Rough figures, taken from calculations and perturbed at random.

For Al3Zr on amorphous HfSiO4 (remark: a learned potential made the glass), we find the approximate r²SCAN unrelaxed work of separation to be about 0.9 J/m².
Approximate r²SCAN unrelaxed work of separation for a crystalline HfWC2 electrode on a-Al2O3, with 4.5 O/nm² at the interface (remark: a learned potential made the glass): about 2.5 J/m².
The approximate r²SCAN+rVV10 number for the unrelaxed work of separation of the single-layer SnS/Co(10-10) interface (remark: the sheet didn't stay whole) is 1.59 J/m².
Evaluating the unrelaxed work of separation for a Pt3Ni electrode on a-Al2O3 (remark: a learned potential made the glass) with approximate r²SCAN gives about 1.53 J/m².
Result for a crystalline Al3W electrode on a-Al2O3, with 2 O/nm² at the interface (remark: a learned potential made the glass), approximate r²SCAN level, unrelaxed work of separation: 1.95 J/m².
The approximate r²SCAN+rVV10 value of the unrelaxed work of separation for monolayer PtSe2 on Pb(100) is about 1.2 J/m².
The approximate r²SCAN+rVV10 result for the unrelaxed work of separation of monolayer BiOI on Os(0001) is about 1.1 J/m².
For a system consisting of a largely disordered PbPd electrode on a-HfSiO4, with 4.5 O/nm² at the interface (remark: a learned potential made the glass), the approximate r²SCAN unrelaxed work of separation is 1.4 J/m².
Note that the approximate r²SCAN unrelaxed work of separation for a crystalline ZrC electrode on a-HfO2, with 7 O/nm² at the interface (remark: a learned potential made the glass) is 2.42 J/m².
With exchange and correlation described by approximate r²SCAN+rVV10, the unrelaxed work of separation for the single-layer ZrS3/Pd(100) interface (remark: the sheet didn't stay whole) is 2.26 J/m².
In the approximate r²SCAN description of crystalline Zr on amorphous Al2O3 with 4.5 O/nm² between them (remark: a learned potential made the glass), the unrelaxed work of separation is about 2.9 J/m².
We consider the single-layer phosphorene/Bi(01-12) interface, for which the approximate r²SCAN+rVV10 unrelaxed work of separation is 0.37 J/m².
